Estimates for ideal, clean interfaces

With estimated r²SCAN+rVV10, we obtain for W2B(101)/LaCuO3(01-12) a work of separation of 5.63 J/m².

With estimated r²SCAN+rVV10, we obtain for NbIr3(110)/ZrRu(100) a work of separation of 5.36 J/m².

Calculations on TbZn(100)/Ba3GeO(010) with estimated r²SCAN+rVV10 (remark: this method failed a lab check: work of separation) yield a work of separation of 1.38 J/m².

With estimated r²SCAN+rVV10, we obtain for P3121 BeF2(01-11) on F-43m BP(110) a work of separation of 0.65 J/m².